Surrogate-model predictions for possibly hypothetical materials (not simulated directly).

ML-r2SCAN predicts that the (001) surface of Ti8Te9 [C2/m] has a work function of 4.0 eV.
ML-PBEsol gives a (104)-oriented SrTh2N4 surface [I4/mmm] a work function of 2.9 eV.
ML-r2SCAN predicts that a (101)-oriented SrHf2N3 surface [Pnma] has a work function of 2.1 eV.
ML-r2SCAN gives a (101)-oriented Pr3Zn4In2Pd3 surface [Pnma] a work function of 3.4 eV.